Task: estimate the ML-r2SCAN+rVV10 result for In2MnSe2S2 [R3m].
Answer: rms Fermi velocity 2.09 ×10⁵ m/s

Task: estimate the ML-r2SCAN+rVV10 result for Bi3La4Sr2O2 [I4/mmm].
Answer: rms Fermi velocity 3.80 ×10⁵ m/s

Task: estimate the ML-r2SCAN result for Fe4AgGe [F-43m].
Answer: rms Fermi velocity 4.31 ×10⁵ m/s

Q: What does ML-r2SCAN give for PdCuAuGa [Pmmm]?
A: The rms Fermi velocity is 7.88 ×10⁵ m/s.

Task: estimate the ML-r2SCAN result for VScB3 [Cmcm].
Answer: rms Fermi velocity 3.95 ×10⁵ m/s

Q: What does ML-r2SCAN give for Ir2GaZnNb3 [Cmmm]?
A: The rms Fermi velocity is 4.29 ×10⁵ m/s.

Task: estimate the ML-r2SCAN result for Lu4CS [P2/m].
Answer: rms Fermi velocity 2.92 ×10⁵ m/s

Q: What does ML-r2SCAN give for Ti5Fe3Pd2Rh6 [P-3m1]?
A: The rms Fermi velocity is 2.62 ×10⁵ m/s.

Task: estimate the ML-r2SCAN result for AuPd5Ca6 [Immm].
Answer: rms Fermi velocity 7.50 ×10⁵ m/s

Q: What does ML-r2SCAN give for Sn4Zn3AlBa2 [P-4m2]?
A: The rms Fermi velocity is 10.1 ×10⁵ m/s.

Q: What does ML-r2SCAN give for RhCa6P2 [P2_1/c]?
A: The rms Fermi velocity is 2.36 ×10⁵ m/s.

Task: estimate the ML-r2SCAN+rVV10 result for Ni2Na3Sr [C2/m].
Answer: rms Fermi velocity 3.45 ×10⁵ m/s

Task: estimate the ML-r2SCAN result for SnAl2Sc8 [C2/m].
Answer: rms Fermi velocity 1.71 ×10⁵ m/s

Q: What does ML-r2SCAN give for PtNi2Nb4 [Fd-3m]?
A: The rms Fermi velocity is 2.11 ×10⁵ m/s.

Q: What does ML-r2SCAN give for Sn3Rh6ScSi [P-6m2]?
A: The rms Fermi velocity is 3.88 ×10⁵ m/s.

Q: What does ML-r2SCAN give for Mn6CrSb4 [P-6m2]?
A: The rms Fermi velocity is 3.24 ×10⁵ m/s.